Estimates from a network trained on simulations

formula; symmetry; system; theory; remark; result
cubic LiMgPtSc (110) surface; F4̄3m; -; ML-r²SCAN+rVV10; -; work function 3.54 eV
monolayer WS2 on Ir(100); -; -; ML-r²SCAN+rVV10; -; unrelaxed work of adhesion 1.66 J/m²
trigonal SnSi₂₃; P3m1; neutral Va_{Sn}, in the tin-rich limit; ML-DFT-r2SCAN; -; defect formation enthalpy ΔH_f 2.38 eV
Al(001) on B-ended ReB2(0001) (rhenium diboride structure); -; -; ML-r²SCAN+rVV10; this method failed a lab check; reversible work per unit area to separate the interface into two free surfaces 2.19 J/m²
rhombohedral CsHf₄N₅; R3̄m; -; ML-DFT-r2SCAN; -; E_f -1.67 eV/atom
Fe-C-Mo-Co metallic glass (16 at.% C, 11 at.% Mo and 8 at.% Co, balance Fe); -; -; ML-DFT-r2SCAN; a learned potential made the glass; energy of formation from the elements 0.21 eV/atom
R-3 ZnPdF6(0001) on P63/mmc AuSn(10-10); -; -; ML-r²SCAN+rVV10; this method failed a lab check; work per unit area to separate the interface into two free surfaces 2.25 J/m²
cubic InP(110)/orthorhombic Sr₃Sn₂O₇(100), fit 2; -; -; ML-r²SCAN+rVV10 with HSE06 band edges; -; VBO (InP relative to Sr₃Sn₂O₇) 2.08 eV
amorphous silicon boron bismuth oxide (B/(Si+B+Bi) = 0.24, Bi/(Si+B+Bi) = 0.09); -; -; ML-DFT-r2SCAN; a learned potential made the glass; static dielectric constant ε_0 4.57
hexagonal BaGa₄O₇; P6₃/m; -; ML-DFT-r2SCAN; -; total (electronic + ionic) dielectric constant 11.6
tetragonal LuPO₄(110)/cubic ZnGa₂O₄(110), fit 2; -; -; ML-r²SCAN+rVV10 with HSE06 band edges; -; VBO (LuPO₄ relative to ZnGa₂O₄) -0.68 eV
orthorhombic MgAlGaO₄; Imma; -; ML-r²SCAN+U; -; shear modulus of elasticity 113 GPa
CrW/amorphous SiO₂ gate stack; -; -; ML-DFT-r2SCAN; "a learned potential made the glass; this method failed a lab check"; gate electrode EWF 4.13 eV
trigonal SrLa; P3̄m1; -; ML-DFT-r2SCAN; -; bulk modulus K 16.3 GPa
monoclinic K₂CN₂; C2/m; -; ML-DFT-r2SCAN; -; shear modulus of elasticity 13.8 GPa
hexagonal Ga₄Se₃Ni; P6₃/mmc; -; ML-r²SCAN+rVV10; -; E_f -0.47 eV/atom
GeSi3C4; I-42m; temperature: 300; ML-DFT-r2SCAN; -; r2SCAN-BTE orientationally averaged lattice thermal conductivity at 300 K in the isotopically pure limit 228 W/m·K
strontium in nickel at 750 K; -; -; ML-DFT-r2SCAN; -; ΔG_seg at grain boundaries -2.17 eV
amorphous silicon magnesium barium oxide (Mg/(Si+Mg+Ba) = 0.24, Ba/(Si+Mg+Ba) = 0.06); -; -; ML-DFT-r2SCAN; a learned potential made the glass; static dielectric constant ε_0 5.88
tetragonal Sr₃Ta₂ZrO₉; P4/mmm; -; ML-DFT-HSE06; -; predicted VBM–CBM gap 0.00 eV
beta-LaYbS₃ (010) surface; -; -; ML-RPBE; -; RPBE E_ad(CH₃) 0.87 eV
orthorhombic Cs₂LiCeF₆; Imm2; -; ML-DFT-HSE06; -; predicted VBM–CBM gap 4.38 eV
amorphous aluminum silicon hafnium oxide (Si/(Al+Si+Hf) = 0.15, Hf/(Al+Si+Hf) = 0.1); -; -; ML-DFT-r2SCAN; a learned potential made the glass; static dielectric constant ε_0 8.8
rhombohedral Sc₂SbSe; R3̄m; Va_{Se} migration, ion charge: -2, path: the easiest; ML-HSE06 on a learned potential's paths; -; migration energy barrier 2.32 eV
interface of BaTiO₃ with SrHfₓTi₁₋ₓO₃ (x = 0.5) on BaZr₀.₇₅Hf₀.₂₅O₃(001); -; -; an ML model of a dielectric-dependent hybrid with spin–orbit coupling; this method failed a lab check; VBO (BaTiO₃ relative to SrHf₀.₅Ti₀.₅O₃) 0.51 eV
orthorhombic Ba₃O₂(O₂); Pnnm; -; ML-DFT-r2SCAN; -; shear modulus of elasticity 29.3 GPa
amorphous Nb54W29La9Ti8 oxide; -; -; ML-r²SCAN with HSE06's shift; "a learned potential made the glass; this method failed a lab check"; predicted Tauc optical gap 4.11 eV
As2S9; I213; (301) surface; ML-DFT-r2SCAN; -; surface energy σ 0.08 J/m²
monoclinic LiCaYN₂ (102̄) surface; P2₁/c; from the bulk band edges; ML-DFT-HSE06; -; ionization potential 2.97 eV
tetragonal ZrSiO₄; I4₁/a; Al_{Zr}; ML-DD-RSH-CAM; further charges may be stable; charge-state transition level (0/1+) referenced to the VBM 1.46 eV
amorphous P27Al5.1Zr4.4O22.9N40.7; -; -; ML-r²SCAN with HSE06's shift; "a learned potential made the glass; this method failed a lab check"; predicted Tauc optical gap 3.69 eV
Ag3Co on amorphous SiO2; -; -; ML-DFT-r2SCAN; "a learned potential made the glass; this method failed a lab check"; gate electrode EWF 4.01 eV